Formula & Symmetry & Method & Result \\
\hline
Y3SnSe2 & P-3m1 & ML-DFT (r2SCAN) & plasma frequency 3.5 eV \\
tetragonal Y$_2$PtPd$_4$Sc$_3$ intermetallic & No. 115 & ML-DFT (r2SCAN) & plasma frequency 3.5 eV \\
Dy2TiMn13Al3 & I4/mmm & ML-DFT (r2SCAN) & plasma frequency 1.5 eV \\
Sb4As2TeSe & P2/m & ML-DFT (r2SCAN) & plasma frequency 6.2 eV \\
monoclinic La$_8$Cu$_2$In intermetallic & No. 12 & ML-DFT (r2SCAN) & plasma frequency 2.3 eV \\
VPdPtSi & Imm2 & ML-DFT (r2SCAN) & plasma frequency 2.0 eV \\
monoclinic Rb$_2$Ir$_3$Te$_6$ (rubidium iridium telluride) & No. 12 & ML-DFT (r2SCAN) & plasma energy ħω_p (r2SCAN) 1.6 eV \\
orthorhombic Y$_2$Ge (yttrium germanide) & No. 58 & ML-DFT (r2SCAN) & plasma frequency 1.6 eV \\